Estimates, from a fitted model

# ML-estimated formation enthalpy [eV/atom]; ML-estimated melting point [kelvins]; ML-estimated Debye characteristic temperature [kelvin]; ML-estimated volume per atom [Å³]
RbFe(CrO4)2 is -1.8 1051 299 16.00
Li$_{0.56}$K$_{0.44}$NiO$_2$ is -1.5 1342 408 11.48
H3 In1 N2 is -0.12 706 358 10.84
YI2 is -1.5 1105 147 35.5
Tl(AgTe)2 is -0.16 796 115 27.3
Pd2 Sc1 is -0.8 1734 289 16.46
SiGa1.18Cu0.82 is -0.06 704 377 16.24
Si$_{0.4}$Ti$_{0.6}$O$_2$ is -3.2 1683 677 11.56
B4.0531O0.1689C (R-3m) is -0.26 2505 1416 7.49
MgSb2 is -0.27 826 208 30.4
RuO$_4$ (ruthenium tetraoxide) is -0.64 323 199 15.60
Br3 Li1 is -0.9 398 147 27.5
La2 Pr3 Rh3 S15 Yb2 is -1.8 1719 301 20.9
Cs4 O7 Sb2 is -1.8 1108 181 22.8
Mg2 Mn1 O4 is -2.6 1965 670 10.30
H2 O2 Sr1 is -2.0 1016 337 11.96
Br6 Rb2 Zr1 is -1.9 1013 136 34.1
Zr$_{0.99}$Ti$_{0.01}$N$_{0.56}$ is -1.5 2518 418 15.41
As3 La4 is -1.5 2096 235 27.9
Er3 Ge3 Ni1 is -0.9 1746 316 20.2
Ga2 O7 Zr2 is -3.0 1966 603 11.16
SrC is -0.17 1492 240 25.3
Li3 N1 O3 W1 is -2.0 1221 385 11.97
GdAl$_{0.64}$Zn$_{2.36}$ is -0.42 1233 295 19.10